Surrogate-model predictions for real and hypothetical materials (not first-principles results).

According to ML-r²SCAN, Ni3IrO8 [#10] has a Drude plasma frequency of 1.64 eV.
According to ML-HSE, strontium on the germanium site (Sr_Ge) in SrLuGe4N7 [#186] (remark: further charges may be stable) has a trap level E_t − E_v (0/-) of 0.94 eV.
At the ML-r²SCAN+rVV10 with HSE06 band edges level, a Pb(110) contact to arsenene monolayer (remark: this method failed a lab check) shows an n-type Schottky barrier height of 0.57 eV.
At the ML-r²SCAN+rVV10 level, Rh(111) deposited on Ti2N(111) (remark: this method failed a lab check) shows a work of separation (WoS) of 4.36 J/m².
According to ML-r²SCAN, VSb2 on 3C-SiC(001) has an interface energy E_int of 1.93 J/m².
At the ML-r²SCAN level, the Rh impurity in Mo at T = 650 K shows a GB segregation free energy of -1.24 eV.
At the ML-r²SCAN+rVV10 level, CuMgBe2AlTe5 [P1] (temperature: 300) shows an isotopically pure average lattice thermal conductivity at 300 K (r2SCAN, BTE) of 11.6 W m⁻¹ K⁻¹.
According to ML-r²SCAN+rVV10 with HSE06 band edges, a Re(0001) (P63/mmc) contact to GaF3(0001) (R-3c), coincidence cell 2 (remark: this method failed a lab check) has an n-type Schottky barrier height of 2.08 eV.
At the ML-HSE level, a-Sr0.55Si0.34Ti0.11OxNy (N/(N+O) = 0.12) (remark: a learned potential made the glass) shows an estimated E_g (with band tails) of 4.10 eV.
According to ML-HSE06 with spin–orbit coupling, the In0.8125Al0.1875As0.1875P0.8125/InP heterojunction, coherently strained to (110)-oriented InP0.9375Sb0.0625 (remark: this method failed a lab check) has a conduction band offset (InP relative to In0.8125Al0.1875As0.1875P0.8125) of -0.12 eV.
At the ML-r²SCAN level, Ti26Bi2SbSe19 [#128] shows a room-temperature resistivity of 98 μΩ-cm.
At the ML-HSE06 with spin–orbit coupling level, Si0.9375Ge0.0625/ZnSe on Si0.75Ge0.25(110) (remark: this method failed a lab check) shows a valence band offset (Si0.9375Ge0.0625 relative to ZnSe) of 0.66 eV.
At the ML-r²SCAN level, CeZr3O8 [#156] shows an ε_∞ of 5.62.
According to ML-r²SCAN, Zr4GeAs7 [#6] has an estimated VBM–CBM gap of 0.00 eV.
At the ML-r²SCAN+rVV10 with HSE06 band edges level, a Pr-on-Cu substitution in Cu2SiTe3 [Cc] (growth conditions most conducive to defect formation) (remark: further charges may be stable) shows a defect formation enthalpy with the Fermi energy at midgap of 3.26 eV.
At the ML-HSE level, the MgAl2C2 (10-11) surface [#164] (from the bulk band edges) shows an ionization potential of 3.89 eV.
According to an ML model of the study of adsorption in HSE06+D4 (starting from r²SCAN's structures), the NbSi8As2Ir4N2 (110) surface [#28] has a HSE06-D4 E_ad of H of -0.97 eV.
At the ML-HSE level, Ba2Sc2Si4O13 [C2/c] shows an estimated VBM–CBM gap of 6.57 eV.
According to ML-r²SCAN, MgAl3SbO8 [#166] has a G of 84 GPa.
At the ML-r²SCAN+rVV10 level, In3PbS4 [#139] shows a Drude plasma frequency of 4.54 eV.
According to ML-r²SCAN, Nd2MoC2 [#136] has a mean linear CTE at 300 K of 6.5 10⁻⁶/K.
At the ML-r²SCAN+rVV10 level, Li2PaSnCl8 [#2] shows an electron effective mass of 15.4 m_e.
According to ML-r²SCAN, the (101) surface of K3Nb(O2)4 (potassium tetraperoxoniobate) [#121] has an ionization potential of 3.99 eV.
According to ML-r²SCAN+rVV10 with HSE06 band edges, Pt(111) deposited on α-cristobalite-type SiO2(001) has an n-type Schottky barrier height of 4.06 eV.
At the ML-r²SCAN+rVV10 level, Ba3Sc4Sb2Se12 [#12] shows a hole mass of 1.34 m_e.
According to ML-HSE, a-Si0.78Ta0.22OxNy (N/(N+O) = 0.17) (remark: a learned potential made the glass) has an estimated E_g (with band tails) of 3.67 eV.
According to ML-HSE, interstitial nitrogen (N_i) in LiSi2N3 [#36] (remark: further charges may be stable) has a trap level E_t − E_v (+/0) of 2.33 eV.
At the ML-r²SCAN+U+rVV10 level, Cs3MgNi2Cl9 [#160] shows a hole mass of 3.8 m_e.
According to ML-r²SCAN+rVV10 with HSE06 band edges, an Al(100) contact to HfSe2 monolayer (remark: this method failed a lab check) has an n-type Schottky barrier height of 0.26 eV.
At the ML-RPBE level, the Zr2CuPd5B2 (100) surface [#127] shows a RPBE-calculated sulfur adsorption energy ΔE_S* of -2.34 eV.
According to ML-r²SCAN, Hf3Si [#82] has an estimated VBM–CBM gap of 0.00 eV.
At the ML-r²SCAN+rVV10 with HSE06 band edges level, CdS(11-20) (P63mc)/AgI(110) (F-43m) shows a valence band offset (CdS relative to AgI) of -0.66 eV.